A fitted model's guesses for real and hypothetical materials (not calculations).

With ML-r2SCAN+rVV10, we obtain for I41/a SrWO4(001) on Pnnm FeAs2(101) (remark: this method failed a lab check) a work of separation of 0.7 J/m².

With an ML model of a learned potential, we obtain for amorphous Ge24Si28Se48 a density of 3.7 g/cm³.

Calculations on amorphous Ti0.57Ta0.43Ox with ML-r2SCAN+rVV10 (remark: a learned potential made the glass) yield a density of 5.8 g/cm³.

Calculations on Nd3Zr3Ge4Ir3W6 in P4/nmm with ML-DFT-r2SCAN yield an energy of formation of -0.6 eV/atom.

With ML-DFT-r2SCAN, we obtain for TcTiRh in I4mm an energy of formation of -0.6 eV/atom.

Calculations on ZnIr2F8 in C2/m with ML-r2SCAN+U yield a hole mass of 6 m_e.

Calculations on the (10-10) surface plane of Sc2ZrZn3 in P-3m1 with ML-DFT-r2SCAN yield a surface energy of 1.7 J/m2.

Calculations on HfO2 with a MoV overlayer with ML-DFT-r2SCAN (remark: a learned potential made the glass) yield a unrelaxed work of separation of 3.0 J/m².

With ML-r2SCAN+rVV10, we obtain for Pm-3m YPd3(111) grown on Fm-3m BaS(100) (remark: this method failed a lab check) a work of separation of 1.1 J/m².

Calculations on Ca3Ti2O7 in Fmm2 (at a temperature of 300 K) with ML-DFT-r2SCAN yield an isotopically pure lattice thermal conductivity of 3 W/(m K).

With ML-r2SCAN+rVV10, we obtain for the (110) surface of Ac2O2(O2) in C2/m an ionization energy of 4.2 eV.

Calculations on Zr5InB6 in C2/m with ML-DFT-r2SCAN yield a plasma frequency of 3.0 eV.

With ML-DFT-r2SCAN, we obtain for the (211) surface of YGa2 in Fd-3m a work function of 3.7 eV.

With ML-DFT-r2SCAN, we obtain for ZrO2 with a crystalline Ta3MoC4 overlayer (remark: a learned potential made the glass) a unrelaxed work of separation of 1.9 J/m².

Calculations on amorphous Si38In27Ga25Ag10 oxide with ML-DFT-r2SCAN (remark: a learned potential made the glass) yield a static dielectric constant of 9.

With ML-r2SCAN with HSE06 band edges, we obtain for a Na-on-Ga antisite defect in NaGaS2 in I-42d (remark: further charges may be stable) a transition level above valence band (0/-1) of 1.2 eV.

With ML-r2SCAN+rVV10, we obtain for Zn(OH)2 in bilayer form (remark: this method failed a lab check) a work of separation of 0.53 J/m².

Calculations on Al2O3 with a Cd overlayer with ML-DFT-r2SCAN (remark: a learned potential made the glass) yield a unrelaxed work of separation of 0.4 J/m².

With ML-DFT-r2SCAN, we obtain for GeS2 in Pna2_1 (at a temperature of 300 K) an isotopically pure lattice thermal conductivity of 4 W/(m K).

With ML-r2SCAN+rVV10, we obtain for Ca2TeS in R3m an energy of formation of -1.9 eV/atom.

Calculations on amorphous Si–As–Se (9 at.% Si, 51 at.% As and 40 at.% Se) with ML-r2SCAN+rVV10 (remark: a learned potential made the glass) yield a Young's modulus of 17 GPa.

With ML-r2SCAN+rVV10 with HSE06 band edges, we obtain for a F-43m ZnSe(100)/P6_3/mmc LiO(10-10) junction a valence offset (film less substrate) of 0.8 eV.

With ML-r2SCAN+rVV10, we obtain for amorphous Sc0.55Hf0.45Ox (remark: a learned potential made the glass) a Young's modulus of 144 GPa.

With ML-DFT-PBEsol, we obtain for RhPtSi in P2_1/m a phonon-limited resistivity at 300 K of 11 μΩ cm.

Calculations on In0.375Ga0.625As0.875Sb0.125/InSb on a (001) In0.375Al0.625As substrate with ML-HSE06 + spin-orbit coupling (remark: this method failed a lab check) yield a hole barrier from the first layer into the second of -1.0 eV.

Calculations on BaSr2Hf3O9 in P-1 with ML-r2SCAN+rVV10 yield a mean electron mass of 0.7 m_e.

Calculations on YTlSnSe3O8 in P1 with ML-DFT-r2SCAN yield a mean electron mass of 1.2 m_e.

Calculations on the (010) surface plane of LaAlS3 in Pna2_1 (from the bulk band edges) with ML-DFT-r2SCAN yield an ionization energy of 6.6 eV.

Calculations on amorphous Hf0.54Sn0.32Al0.14Ox with ML-r2SCAN+rVV10 (remark: a learned potential made the glass) yield a formation energy of -3.0 eV/atom.

With ML-G0W0 with spin-orbit coupling, we obtain for CsAlS2 in C2/c an estimated band gap of 5.8 eV.

With ML-r2SCAN+rVV10, we obtain for C13H18N6O in P-1 an estimated band gap of 3.4 eV.

Calculations on ScGaSeO6 in P-31c with ML-DFT-r2SCAN yield a mean lattice thermal conductivity with one isotope of each element at 300 K by the Boltzmann equation in r2SCAN of 11 W/(m K).